At the ML-DFT-r2SCAN level, YTi4Pd7Au2 (R-3m) shows a reflectance (450 nm) of 48.0 %.